Surrogate-model predictions

Q: What does surrogate r2SCAN+rVV10 give for magnesium(101̄1) with a copper dialuminide (101) overlayer?
A: The work of separation is 1.79 J/m².